Estimates for ideal, clean interfaces

Formula	Theory	Remark	Result
BaCu$_{2}$O$_{2}$ (100) grown on TlAgTe (101)	ML-r²SCAN+rVV10	-	work of interfacial separation 0.82 J/m²
K (110) on Al-terminated Nb$_{2}$AlC (0001)	ML-r²SCAN+rVV10	this method has passed no lab check, and failed one on pairs that react	work of separation (WoS) 0.93 J/m²
La (111) on Ti-terminated Ti$_{3}$SiC$_{2}$ (0001)	ML-r²SCAN+rVV10	this method has passed no lab check, and failed one on pairs that react	work of separation (WoS) 2.63 J/m²
Ag(001) on MgTiO3(0001) (ilmenite structure)	ML-r²SCAN+rVV10	this method failed a lab check: a work of adhesion's change between two substrates	work of separation (WoS) 0.73 J/m²
CoAl (110) on MgSiN$_{2}$ (100)	ML-r²SCAN+rVV10	this method failed its lab check	work of separation (WoS) 2.15 J/m²
NdGa$_{2}$ (10$\bar{1}$2) grown on Y$_{5}$Ge$_{3}$ (10$\bar{1}$0)	ML-r²SCAN+rVV10	-	work of interfacial separation 2.2 J/m²
Pd (001) on VB (111)	ML-r²SCAN+rVV10	this method has passed no lab check, and failed one on pairs that react	work of separation (WoS) 4.31 J/m²
Ama2 Sr2GeSe4(100) on F-43m LuNiSb(110)	ML-r²SCAN+rVV10	-	work of interfacial separation 1.47 J/m²
TiAl (101) on MoB (112)	ML-r²SCAN+rVV10	this method has passed no lab check, and failed one on pairs that react	work of separation (WoS) 4.23 J/m²
P6/mmm ThIr5(0001) on Cmcm HfGe2(010)	ML-r²SCAN+rVV10	-	work of interfacial separation 4.88 J/m²
Zn$_{2}$SnO$_{4}$ (001) [spinel (100)] grown on PtGeSe (010)	ML-r²SCAN+rVV10	-	work of interfacial separation 0.83 J/m²
Co$_{2}$MnSi (111) grown on Zr$_{5}$Si$_{3}$ (0001)	ML-r²SCAN+rVV10	-	work of interfacial separation 4.1 J/m²
Im-3m Mo(110) on Fm-3m RbF(100)	ML-r²SCAN+rVV10	this method failed a lab check: work of separation	work of interfacial separation 0.35 J/m²
Cmcm ScSi(010) on I41/amd YSi2(101)	ML-r²SCAN+rVV10	-	work of interfacial separation 1.74 J/m²
Rh (111) grown on HfW$_{2}$ (110)	ML-r²SCAN+rVV10	-	work of interfacial separation 5.78 J/m²
Fm-3m HfO2(111) on P63mc GaN(10-10)	ML-r²SCAN+rVV10	-	work of interfacial separation 1.75 J/m²
Pb (111) grown on Na (111)	ML-r²SCAN+rVV10	-	work of interfacial separation 0.78 J/m²
TiSe (10$\bar{1}$0) grown on HfGe$_{2}$ (010)	ML-r²SCAN+rVV10	-	work of interfacial separation 1.58 J/m²
fcc Co (111) grown on Li$_{3}$As (10$\bar{1}$1)	ML-r²SCAN+rVV10	this method failed a lab check: work of separation	work of interfacial separation 1.61 J/m²
V$_{2}$B$_{3}$ (010) grown on Os (10$\bar{1}$1)	ML-r²SCAN+rVV10	-	work of interfacial separation 5.8 J/m²
F-43m TmNiSb(100) on Fd-3m Si(100)	ML-r²SCAN+rVV10	-	work of interfacial separation 2.35 J/m²
AlB2-type YSi$_{2}$ (11$\bar{2}$0) grown on InS (010)	ML-r²SCAN+rVV10	this method failed a lab check: work of separation	work of interfacial separation 0.94 J/m²
TiSe$_{2}$ (0001) grown on RuAl (110)	ML-r²SCAN+rVV10	-	work of interfacial separation 1.59 J/m²
Pm-3m MgPd(110) on I41/amd Mo2N(001)	ML-r²SCAN+rVV10	-	work of interfacial separation 2.63 J/m²
TiGe$_{2}$ (111) grown on Mo (110)	ML-r²SCAN+rVV10	-	work of interfacial separation 3.55 J/m²
Zr$_{5}$Al$_{3}$C (10$\bar{1}$0) grown on Pd (100)	ML-r²SCAN+rVV10	-	work of interfacial separation 5.14 J/m²
LuRh$_{2}$ (110) grown on NiAs (10$\bar{1}$0)	ML-r²SCAN+rVV10	-	work of interfacial separation 3.09 J/m²
Bi$_{3}$Se$_{4}$ (0001) grown on GeS (100)	ML-r²SCAN+rVV10	this method failed a lab check: work of separation	work of interfacial separation 0.28 J/m²